Machine-learning estimates, not calculations

Within estimated r2SCAN+rVV10, a cubic Fe (110)/tetragonal TiGa3 (101) junction is found to have an ideal work of separation of 3.8 J m⁻².
a tetragonal NbAs (001)/cubic FeNi3 (110) junction was studied in estimated r2SCAN+rVV10, where its ideal work of separation equals 5.3 J m⁻².
F-43m DyNiSb(100) on Fm-3m NaI(110) was studied in estimated r2SCAN+rVV10, where its ideal work of separation equals 0.7 J m⁻².
Within estimated r2SCAN+rVV10, a perovskite GdGaO3 (110)/rhombohedral ZnPtF6 (01-12) junction is found to have an ideal work of separation of 1.4 J m⁻².
Sb (0001) on a MoO3 (100) (molybdite type) substrate was studied in estimated r2SCAN+rVV10 (remark: this method failed a lab check: a work of adhesion's change between two substrates), where its ideal work of separation equals 0.4 J m⁻².
an orthorhombic CaSO4 (010)/B1 NaI (100) junction was studied in estimated r2SCAN+rVV10, where its ideal work of separation equals 0.2 J m⁻².
Within estimated r2SCAN+rVV10, P21/m TaSe3(001) on P63/mmc Ru(0001) is found to have an ideal work of separation of 2 J m⁻².
a tetragonal Hf3Ge2 (111)/cubic LuMg (100) junction was studied in estimated r2SCAN+rVV10, where its ideal work of separation equals 2.9 J m⁻².
Within estimated r2SCAN+rVV10, Pm-3m LaPd3(111) on P-31m SrSb2O6(10-11) (remark: this method failed a lab check: work of separation) is found to have an ideal work of separation of 1.7 J m⁻².
a rhombohedral Bi2Se3 (0001)/trigonal Nd2O2Se (0001) junction was studied in estimated r2SCAN+rVV10, where its ideal work of separation equals 0.6 J m⁻².
a hexagonal WN (10-10)/orthorhombic GdAlO3 (001) junction was studied in estimated r2SCAN+rVV10 (remark: this method failed a lab check: work of separation), where its ideal work of separation equals 1.6 J m⁻².
a cubic Nb3Al2C (110)/cubic Sc4C3 (110) junction was studied in estimated r2SCAN+rVV10 (remark: this method failed a lab check: work of separation), where its ideal work of separation equals 3.3 J m⁻².
Within estimated r2SCAN+rVV10, I4/mmm Gd2BiO2(001) on P4/nmm BaHCl(101) (remark: this method failed a lab check: work of separation) is found to have an ideal work of separation of 1 J m⁻².
Within estimated r2SCAN+rVV10, V (110) on a PtSi (210) (MnP type) substrate (remark: this method has passed no lab check, and failed one on pairs that react) is found to have an ideal work of separation of 3.9 J m⁻².
a cubic NbO (110)/orthorhombic Zr2Se (110) junction was studied in estimated r2SCAN+rVV10, where its ideal work of separation equals 2.2 J m⁻².
Within estimated r2SCAN+rVV10, a hexagonal MgB2 (0001)/cubic NbRuSb (110) junction (remark: this method failed a lab check: work of separation) is found to have an ideal work of separation of 3.9 J m⁻².